Surrogate-model predictions

[ML-estimated HSE06] hafnon (HfSiO4), W_Hf substitutional defect adjacent to one Mo atom in place of a host Si atom (remark: shallow levels aren't counted): +1/0 thermodynamic level (from VBM) = 3.74 eV
[ML-HSE06] polar orthorhombic HfO2, nearest-neighbor pair of interstitial oxygen and silicon substituting for oxygen: fixed-charge binding energy for Si_O(-2) + O_i(-2) → Si_O–O_i(-4) = 0.25 eV
[surrogate HSE06] rutile TiO2, Te atom at an interstitial site, q = 0: diffusion barrier = 1.25 eV
[ML-predicted HSE06] wurtzite AlN (P63mc), first-neighbour pair formed by Ga occupying one N site and one Zr atom in place of a host Al atom (remark: shallow levels aren't counted): energy of the +4/+3 transition above the valence band top = 0.53 eV
[ML-predicted HSE06] 3C-SiC (F-43m), first-neighbour pair formed by one Sc atom in place of a host C atom and B substituting for Si: pair binding energy for a Fermi level at the conduction band's bottom = 1.08 eV
[surrogate HSE06] zinc-blende ZnSe (F-43m), complex of a single Ta atom replacing Zn and interstitial Ni at nearest-neighbour separation: neutral complex dissociation energy = 0.36 eV
[ML-HSE06] HfZrO4 (Pc), nearest-neighbor pair of substitutional Ti on the Zr sublattice and Ca replacing a Hf atom, an ordered alloy: fixed-charge binding energy (q = 0) = 0.43 eV
[ML-predicted HSE06] α-quartz SiO2, K at an interstitial site as a nearest neighbour of substitutional As on the Si site: binding energy (positive if they attract) (As_Si(-1) + K_i(+1) → As_Si–K_i(0)) = 1.72 eV
[ML-predicted HSE06] monoclinic ZrO2 (P21/c), nearest-neighbour pair of Ni at an interstitial site and substitutional W on the Zr site (remark: shallow levels aren't counted): +4/+3 thermodynamic level (from VBM) = 1.81 eV
[surrogate HSE06] InGaZnO4 (P2/m), interstitial N next to interstitial Na, an ordered alloy (remark: shallow levels aren't counted): transition level above valence band (+2/+1) = 1.3 eV
[surrogate HSE06] wurtzite GaN, Ca substituting for Ga beside C in place of one Ga atom: binding energy of the neutral pair = 3.88 eV
[ML-r2SCAN] fluorite CaF2, N on the F site paired with a F vacancy in charge state -1: energy barrier for diffusion (excluding formation) = 1.43 eV